crystal & space group & system & theory & remark & result \\
\hline
monoclinic MgZn$_{2}$Te$_{3}$ & Cc & tellurium-on-zinc antisite & ML-DFT-HSE06 & further charges may be stable & (0/-1) level relative to the valence band maximum 1.53 eV \\
AgNbO3/KTaO3 on NdGaO3(001) & - & - & an ML model of a dielectric-dependent hybrid + spin-orbit coupling & this method failed a lab check & conduction band offset ΔE$_{c}$ (positive if lower in AgNbO$_{3}$) 0.62 eV \\